Surrogate-model predictions

[estimated r²SCAN+rVV10] TiIr₃ (111)/iron (111) interface: work of interfacial separation = 4.2 J/m2
[estimated r²SCAN+rVV10] praseodymium oxyiodide (001)/calcium molybdate (001) interface: work of interfacial separation = 0.25 J/m2
[estimated r²SCAN+rVV10] rhodium silicide (100)/tantalum diantimonide (101̄) interface: work of interfacial separation = 1.34 J/m2
[estimated r²SCAN+rVV10] NbRu (111)/niobium diboride (101̄1) interface: work of interfacial separation = 4.24 J/m2
[estimated r²SCAN+rVV10] Fm-3m HfB12(110) on Fd-3m C(110) (remark: this method failed a lab check: work of separation): work of interfacial separation = 5.43 J/m2
[estimated r²SCAN+rVV10] Cmc21 BaZnF4(110) on P4/nmm BiOF(001): work of interfacial separation = 0.66 J/m2
[estimated r²SCAN+rVV10] platinum digermanide (101)/magnesium germanide (110) interface (remark: this method failed a lab check: work of separation): work of interfacial separation = 1.81 J/m2
[estimated r²SCAN+rVV10] magnesium scandium sulfide (100)/silicon (100) interface: work of interfacial separation = 1.32 J/m2
[estimated r²SCAN+rVV10] R-3m NaTmS2(0001) on P4mm BaTiO3(100): work of interfacial separation = 0.91 J/m2
[estimated r²SCAN+rVV10] dirhodium phosphide (110)/SrHg (111) interface: work of interfacial separation = 2.07 J/m2
[estimated r²SCAN+rVV10] tantalum (110)/polar orthorhombic hafnia-structured hafnium oxide (100) (remark: this method failed a lab check: a work of adhesion's change between two substrates): work of separation (WoS) = 2.53 J/m2
[estimated r²SCAN+rVV10] Pm-3m Ni3Si(110) on I4/m Nb5Te4(100): work of interfacial separation = 2.19 J/m2
[estimated r²SCAN+rVV10] AuSn (0001)/vanadium aluminum carbide (0001) interface: work of interfacial separation = 3.24 J/m2
[estimated r²SCAN+rVV10] Ni₅Ge₃ (100)/sodium chloride (110) interface (remark: this method failed a lab check: work of separation): work of interfacial separation = 0.72 J/m2
[estimated r²SCAN+rVV10] hafnium diselenide (0001)/BaMg₂As₂ (0001) interface: work of interfacial separation = 0.43 J/m2
[estimated r²SCAN+rVV10] YRh₂ (110)/tetragonal zirconia (100) interface (remark: this method failed a lab check: work of separation): work of interfacial separation = 1.98 J/m2